Machine-learning estimates, not calculations

When Immm Nb₃B₄(001) with a Fm3̄m Ca(111) overlayer is calculated with ML-predicted r2SCAN+rVV10, the ideal work of separation (W_sep) is 2.16 J m⁻². We ran ML-predicted r2SCAN+rVV10 on I4₁/amd Sn(100) with a P6₃/mmc Ta₂AlC(0001) overlayer and found that its ideal work of separation (W_sep) is 3.28 J m⁻². We ran ML-predicted r2SCAN+rVV10 on Pm-3m SmRh(111) on I4/mmm NbGa3(101) and found that its ideal work of separation (W_sep) is 3.4 J m⁻². We ran ML-predicted r2SCAN+rVV10 on I4/m Ti4O5(101) on Fm-3m Pb(100) and found that its ideal work of separation (W_sep) is 1.77 J m⁻². We ran ML-predicted r2SCAN+rVV10 on Ba(110)/MgB-ended MgB₂(101̄4) (remark: this method has passed no lab check, and failed one on pairs that react) and found that its separation work is 1.57 J m⁻². When Fm-3m Rh(111) on Fdd2 PtF4(010) is calculated with ML-predicted r2SCAN+rVV10 (remark: this method failed a lab check: work of separation), the ideal work of separation (W_sep) is 2.52 J m⁻². When P6₃/mmc Na₃Sb(0001) with a P6/mmm TaB₂(101̄2) overlayer is calculated with ML-predicted r2SCAN+rVV10 (remark: this method failed a lab check: work of separation), the ideal work of separation (W_sep) is 1.34 J m⁻². We ran ML-predicted r2SCAN+rVV10 on Pm3̄m ZrRu(100) with an I4/mcm Hf₂Si(001) overlayer and found that its ideal work of separation (W_sep) is 5.83 J m⁻².